Output of a DFT surrogate (not simulated directly)

formula	symmetry	theory	modulus of elasticity in shear [GPa]
Tl2Mo4O13	P63	ML-r²SCAN+U	19
Al8C3N4	R-3m	ML-r2SCAN	120